Estimates for ideal, clean interfaces

P-31c Ti6O(0001) on P63/mmc BN(0001)
functional: estimated r²SCAN+rVV10
remark: this method failed a lab check: work of separation
work of separation: 0.54 J/m²